Machine-learning estimates for real and hypothetical materials

With ML-DFT-r2SCAN, we obtain for the (001) surface plane of In2Zr2GeO6(GaO3)2 (space group No. 5) a VBM depth below vacuum of 7.22 eV.
Calculations on MgO-SiO2-La2O3-Ta2O5 glass (molar ratio 53.5:30.2:10.5:5.8) with an ML model of a learned potential yield a density (d) of 4.39 g/cm³.
Calculations on the Re (0001)/CaMoO4 (001) interface with ML-r2SCAN+rVV10 with HSE06 band edges yield an n-type Schottky barrier of 0.76 eV.
With ML-r2SCAN+rVV10, we obtain for amorphous Ga80Ge20 oxide (remark: a learned potential made the glass) a mass per unit volume of 5.05 g/cm³.